Rough figures, taken from calculations and perturbed at random

approximate HSE06 gives In on Hf's site in monoclinic HfO2 (P21/c) an acceptor ionization energy (0/−) of 0.33 eV.